{"formula": "BrCs3I2", "sg": "P-3m1, trigonal", "xc": "ML-HSE06 hybrid DFT", "estimated band gap [eV]": 5.0}
{"formula": "BaCoMgP", "sg": "P6/mmm, hexagonal", "xc": "ML-HSE06 hybrid DFT", "estimated band gap [eV]": 0.0}
{"formula": "AlCN3Zn", "sg": "P-421m, tetragonal", "xc": "ML-HSE06+D3", "estimated band gap [eV]": 4.1}
{"formula": "orthorhombic perovskite GdO3Rh", "xc": "ML-G0W0 with spin-orbit coupling", "estimated band gap [eV]": 2.0}
{"formula": "F6Na2Sn", "sg": "Fm-3m, cubic", "xc": "ML-HSE06 hybrid DFT", "estimated band gap [eV]": 7.6}
{"formula": "As2O5", "sg": "P4, tetragonal", "xc": "ML-HSE06 hybrid DFT", "estimated band gap [eV]": 3.5}
{"formula": "BaGe6Mg10Sr", "sg": "R3m, rhombohedral", "xc": "ML-HSE06 hybrid DFT", "estimated band gap [eV]": 0.3}
{"formula": "Tl4ZnSnSb2Te2", "sg": "Pccm", "xc": "ML-HSE06 hybrid DFT", "estimated band gap [eV]": 0.2}
{"formula": "Cu2GdLaO4", "sg": "P-3m1, trigonal", "xc": "ML-HSE06 hybrid DFT", "estimated band gap [eV]": 3.9}
{"formula": "CaS5Si2", "sg": "C2/m, monoclinic", "xc": "ML-HSE06 hybrid DFT", "estimated band gap [eV]": 3.5}
{"formula": "LuNOs2Si", "sg": "Cmcm, orthorhombic", "xc": "ML-HSE06 hybrid DFT", "estimated band gap [eV]": 0.0}
{"formula": "NaSrCaSi4O10F", "sg": "P-1", "xc": "ML-GW (G₀W₀@r2SCAN)", "estimated band gap [eV]": 8.4}
{"formula": "MoO32Sr16V7", "sg": "P-1, triclinic", "xc": "ML-HSE06 hybrid DFT", "estimated band gap [eV]": 1.3}
{"formula": "CaAl2Bi2O7", "sg": "R-3", "xc": "ML-HSE06 hybrid DFT", "estimated band gap [eV]": 4.4}
{"formula": "CuO4Se", "sg": "P-1, triclinic", "xc": "ML-HSE06 hybrid DFT", "estimated band gap [eV]": 3.9}
{"formula": "O10Rh5Tl2", "sg": "P-1, triclinic", "xc": "ML-HSE06 hybrid DFT", "estimated band gap [eV]": 0.1}
{"formula": "SSiY2", "sg": "Cmcm, orthorhombic", "xc": "ML-HSE06 hybrid DFT", "estimated band gap [eV]": 0.0}
{"formula": "Ag7Te4", "sg": "Pnma, orthorhombic", "xc": "ML-HSE06 hybrid DFT", "estimated band gap [eV]": 0.0}
{"formula": "Ba2O7P2Yb", "sg": "P-1, triclinic", "xc": "ML-HSE06 hybrid DFT", "estimated band gap [eV]": 2.2}
{"formula": "Bi2RuSe5", "sg": "P21/c, monoclinic", "xc": "ML-HSE06 hybrid DFT", "estimated band gap [eV]": 0.8}
{"formula": "Ba3Ca5Ir2Li15N20P5", "sg": "P21, monoclinic", "xc": "ML-HSE06 hybrid DFT", "estimated band gap [eV]": 1.6}
{"formula": "MgO60Ti24Zn11", "sg": "Imm2, orthorhombic", "xc": "ML-DD-r2SCANH with spin-orbit coupling", "estimated band gap [eV]": 5.1}
{"formula": "Nd4GaSbS9", "sg": "Aea2", "xc": "ML-HSE06 hybrid DFT", "remark": "4f levels left out", "estimated band gap [eV]": 3.1}
{"formula": "orthorhombic CaO3Pb", "xc": "ML-DD-r2SCANH with spin-orbit coupling", "estimated band gap [eV]": 2.3}
{"formula": "BaO7Pd3", "sg": "R-3, rhombohedral", "xc": "ML-HSE06 hybrid DFT", "estimated band gap [eV]": 2.7}
{"formula": "Al5Na17O16", "sg": "Cm, monoclinic", "xc": "ML-HSE06 hybrid DFT", "estimated band gap [eV]": 4.0}
{"formula": "Ag2Cr2S6Sn", "sg": "P21/m, monoclinic", "xc": "ML-HSE06 hybrid DFT", "estimated band gap [eV]": 2.0}
{"formula": "Se3Tl2", "sg": "Cmc21, orthorhombic", "xc": "ML-HSE06 hybrid DFT", "estimated band gap [eV]": 0.8}
{"formula": "CoGa8Ca7F40", "sg": "C2", "xc": "ML-HSE06 hybrid DFT", "estimated band gap [eV]": 5.4}
{"formula": "Ba2O7V2", "sg": "C2/m, monoclinic", "xc": "ML-HSE06 hybrid DFT", "estimated band gap [eV]": 4.9}
{"formula": "B5Bi3S3", "sg": "Pna21", "xc": "ML-HSE06 hybrid DFT", "estimated band gap [eV]": 1.1}
{"formula": "Pb2MoO5", "sg": "Immm", "xc": "ML-HSE06 hybrid DFT", "estimated band gap [eV]": 3.3}